* amorphous Hf57Ti39Sr4 oxynitride with 66% N: ML-r2SCAN+rVV10 (remark: a learned potential made the glass) Young's modulus 156 GPa
* aluminum antimonide/In0.375Al0.25Ga0.375As heterojunction, (001) orientation, at the in-plane lattice constant of InP: ML-HSE06 + SOC (remark: this method failed a lab check) electron barrier from the first layer into the second -0.6 eV
* BaSc4Ge6O19 (I4/m): ML-DFT-HSE06 estimated band gap 5.5 eV
* Pd (Fm-3m), dilute Ag solute: ML-DFT-r2SCAN heat of solution from its element 0.0 eV
* Pr3SrV4 (Pmm2): ML-DFT-r2SCAN formation energy 0.2 eV per atom
* Y2AgBiO6 (P21/c): ML-r2SCAN0 formation energy -2.3 eV per atom
* gallium antimonide/In0.0625Ga0.9375Sb heterojunction, (001) orientation, at the in-plane lattice constant of GaSb: ML-HSE06 + SOC (remark: this method failed a lab check) hole barrier from the first layer into the second 0.0 eV
* monoclinic neodymium disulfide (100)/tetragonal thorium oxytelluride (001) heterointerface: ML-r2SCAN+rVV10 with HSE06 band edges (remark: 4f levels left out) valence offset (film less substrate) -0.4 eV